{"compound": "Ca2OSe", "space_group": "P4/nmm", "method": "ML-DFT-r2SCAN", "vibrational free energy at 100 K [meV atom⁻¹]": 38}